Crystal; Method; Remark; Result
β-Al1.25In0.25Ga0.5O3/β-(AlxGa1−x)2O3 (x = 0.75) heterojunction on β-Ga2O3(001); an ML model of a dielectric-dependent hybrid + spin-orbit coupling; this method failed a lab check; VBO (β-Al1.25In0.25Ga0.5O3 − β-Al1.5Ga0.5O3) 0.07 eV
LaAlxSc1−xO3 (x = 0.75)/LaAlxY1−xO3 (x = 0.75) heterojunction on LaAlO3(001); an ML model of a dielectric-dependent hybrid + spin-orbit coupling; this method failed a lab check; VBO (LaAl0.75Sc0.25O3 − LaAl0.75Y0.25O3) -0.04 eV
SrSnxTi1−xO3 (x = 0.75)/LaScO3 heterojunction on KSbO3(001); an ML model of a dielectric-dependent hybrid + spin-orbit coupling; this method failed a lab check; VBO (SrSn0.75Ti0.25O3 − LaScO3) -0.44 eV
KxAg1−xNbO3 (x = 0.5)/KNbO3 heterojunction on CaHfO3(001); an ML model of a dielectric-dependent hybrid + spin-orbit coupling; this method failed a lab check; VBO (K0.5Ag0.5NbO3 − KNbO3) 0.27 eV
PbTiO3/Ba0.5Sr0.5Hf0.75Ti0.25O3 heterojunction on NdGaO3(001); an ML model of a dielectric-dependent hybrid + spin-orbit coupling; this method failed a lab check; VBO (PbTiO3 − Ba0.5Sr0.5Hf0.75Ti0.25O3) 1.45 eV
PbTiO3/BaxSr1−xZrO3 (x = 0.5) heterojunction on LaGaO3(001); an ML model of a dielectric-dependent hybrid + spin-orbit coupling; this method failed a lab check; VBO (PbTiO3 − Ba0.5Sr0.5ZrO3) 1.48 eV
NaSbO3/PbTi0.75Ge0.25O3 on Sr0.5Ca0.5Zr0.75Ti0.25O3(001); an ML model of a dielectric-dependent hybrid + spin-orbit coupling; this method failed a lab check; VBO (NaSbO3 − PbTi0.75Ge0.25O3) -1.67 eV
PbTiO3/KTaxNb1−xO3 (x = 0.5) heterojunction on SrZr0.25Sn0.75O3(001); an ML model of a dielectric-dependent hybrid + spin-orbit coupling; this method failed a lab check; VBO (PbTiO3 − KTa0.5Nb0.5O3) 0.92 eV
SrHfO3/Ba0.5Sr0.5Zr0.75Sn0.25O3 heterojunction on K0.5Na0.5TaO3(001); an ML model of a dielectric-dependent hybrid + spin-orbit coupling; this method failed a lab check; VBO (SrHfO3 − Ba0.5Sr0.5Zr0.75Sn0.25O3) 0.08 eV
KNbO3/SrTi0.75Ge0.25O3 on KSbO3(001); an ML model of a dielectric-dependent hybrid + spin-orbit coupling; this method failed a lab check; VBO (KNbO3 − SrTi0.75Ge0.25O3) -0.14 eV
NaNbxSb1−xO3 (x = 0.75)/BaTiO3 heterojunction on YSc0.25In0.75O3(001); an ML model of a dielectric-dependent hybrid + spin-orbit coupling; this method failed a lab check; VBO (NaNb0.75Sb0.25O3 − BaTiO3) -0.39 eV
β-AlIn0.25Ga0.75O3/β-In0.25Ga1.75O3 on β-Al0.25In0.25Ga1.5O3(001); an ML model of a dielectric-dependent hybrid + spin-orbit coupling; this method failed a lab check; VBO (β-AlIn0.25Ga0.75O3 − β-In0.25Ga1.75O3) -0.12 eV
BaxPb1−xTiO3 (x = 0.5)/Sr0.5Ca0.5Hf0.5Sn0.5O3 heterojunction on LaAl0.75Ga0.25O3(001); an ML model of a dielectric-dependent hybrid + spin-orbit coupling; this method failed a lab check; VBO (Ba0.5Pb0.5TiO3 − Sr0.5Ca0.5Hf0.5Sn0.5O3) 1.81 eV
PbTiO3/LaxBi1−xInO3 (x = 0.5) heterojunction on LaScO3(001); an ML model of a dielectric-dependent hybrid + spin-orbit coupling; this method failed a lab check; VBO (PbTiO3 − La0.5Bi0.5InO3) 0.38 eV
PbTiO3/CaSnxGe1−xO3 (x = 0.5) heterojunction on PbTiO3(001); an ML model of a dielectric-dependent hybrid + spin-orbit coupling; this method failed a lab check; VBO (PbTiO3 − CaSn0.5Ge0.5O3) 1.71 eV
LaInO3/LaAlxSc1−xO3 (x = 0.25) heterojunction on KTa0.75Nb0.25O3(001); an ML model of a dielectric-dependent hybrid + spin-orbit coupling; this method failed a lab check; VBO (LaInO3 − LaAl0.25Sc0.75O3) 0.17 eV
β-(AlxGa1−x)2O3 (x = 0.375)/β-(AlxIn1−x)2O3 (x = 0.75) heterojunction on β-Al1.5In0.5O3(−201); an ML model of a dielectric-dependent hybrid + spin-orbit coupling; this method failed a lab check; VBO (β-Al0.75Ga1.25O3 − β-Al1.5In0.5O3) -0.03 eV
PbSnxTi1−xO3 (x = 0.5)/KTaxNb1−xO3 (x = 0.25) heterojunction on AgNbO3(001); an ML model of a dielectric-dependent hybrid + spin-orbit coupling; this method failed a lab check; VBO (PbSn0.5Ti0.5O3 − KTa0.25Nb0.75O3) 0.85 eV
LaScO3/KxAg1−xTaO3 (x = 0.5) heterojunction on KTa0.75Sb0.25O3(001); an ML model of a dielectric-dependent hybrid + spin-orbit coupling; this method failed a lab check; VBO (LaScO3 − K0.5Ag0.5TaO3) -0.20 eV
NaNbO3/LaInO3 heterojunction on BiAl0.75Lu0.25O3(001); an ML model of a dielectric-dependent hybrid + spin-orbit coupling; this method failed a lab check; VBO (NaNbO3 − LaInO3) -0.46 eV
β-Al1.25In0.5Ga0.25O3/β-AlxIn1−xGaO3 (x = 0.75) heterojunction on β-Al1.25In0.5Ga0.25O3(−201); an ML model of a dielectric-dependent hybrid + spin-orbit coupling; this method failed a lab check; VBO (β-Al1.25In0.5Ga0.25O3 − β-Al0.75In0.25GaO3) 0.03 eV
BaxSr1−xZrO3 (x = 0.5)/LaLuO3 heterojunction on KTaO3(001); an ML model of a dielectric-dependent hybrid + spin-orbit coupling; this method failed a lab check; VBO (Ba0.5Sr0.5ZrO3 − LaLuO3) -0.91 eV
β-Al0.5Ga1.5O3/β-Al1.5In0.5O3 on β-Al1.5Ga0.5O3(−201); an ML model of a dielectric-dependent hybrid + spin-orbit coupling; this method failed a lab check; VBO (β-Al0.5Ga1.5O3 − β-Al1.5In0.5O3) -0.07 eV
BaZrxTi1−xO3 (x = 0.75)/BaxSr1−xTiO3 (x = 0.5) heterojunction on AgTaO3(001); an ML model of a dielectric-dependent hybrid + spin-orbit coupling; this method failed a lab check; VBO (BaZr0.75Ti0.25O3 − Ba0.5Sr0.5TiO3) -0.53 eV